* Tb11BiGa20O48 [F222], (001) surface: ML-r2SCAN surface energy σ 1.50 J/m^2
* Ca$_2$Cu$_2$Al(001) slab [No. 71]: ML-r²SCAN+rVV10 surface energy σ 0.84 J/m^2
* Sc$_3$Ta$_3$CuMo$_3$Rh$_2$(10-10) slab [No. 193]: ML-r2SCAN surface energy σ 2.20 J/m^2
* Cd3MgS4 [P-43m], (110) surface: ML-r²SCAN+rVV10 surface energy σ 0.65 J/m^2